Machine-learning estimates, not calculations

According to ML-r2SCAN+rVV10, NiCl$_2$(0001) on a RuP$_2$(101) substrate has a work of interfacial separation of 0.33 J/m^2.

At the ML-r2SCAN+rVV10 level, Na(110) on a TiCoSb(110) substrate (remark: this method failed a lab check: work of separation) shows a work of interfacial separation of 1.32 J/m^2.

At the ML-r2SCAN+rVV10 level, ScGe(010) on a RbYS$_2$(10$\bar{1}$4) substrate (remark: this method failed a lab check: work of separation) shows a work of interfacial separation of 0.94 J/m^2.

According to ML-r2SCAN+rVV10, ilmenite-type CaSnO$_3$(01$\bar{1}$2) on a BP(110) substrate has a work of interfacial separation of 1.11 J/m^2.

At the ML-r2SCAN+rVV10 level, Pd(100) on a CaMg$_2$As$_2$(10$\bar{1}$1) substrate (remark: this method failed a lab check: work of separation) shows a work of interfacial separation of 2.03 J/m^2.

At the ML-r2SCAN+rVV10 level, I4/mmm Pt2Si(101) on P6/mmm TaB2(10-12) shows a work of interfacial separation of 3.16 J/m^2.

At the ML-r2SCAN+rVV10 level, ScPd$_3$(100) on a Pt(110) substrate shows a work of interfacial separation of 4.51 J/m^2.

According to ML-r2SCAN+rVV10, Rh(100) on a Ti$_3$AlN(100) substrate has a work of interfacial separation of 5.24 J/m^2.